Surrogate-model predictions

* C-type Sc2O3, P at a site normally held by O directly beside one H atom in an interstitial position: estimated HSE06 association energy for P_O(-1) + H_i(-1) → P_O–H_i(-2) -0.02 eV
* tetragonal SrTiO3, P-on-Sr substitution in the first coordination shell of Sb on the Ti sublattice: estimated HSE06 defect-pair binding energy for P_Sr(-1) + Sb_Ti(0) → P_Sr–Sb_Ti(-1) 0.4 eV
* zinc-blende InP, Be on In's site next to Cu on In's site: surrogate HSE06 binding energy of the complex formed via Be_In(-1) + Cu_In(-2) → Be_In–Cu_In(-3) -0.57 eV
* zinc-blende GaAs, B_Ga-P_As complex: ML-estimated HSE06 binding energy for all-neutral constituents -0.12 eV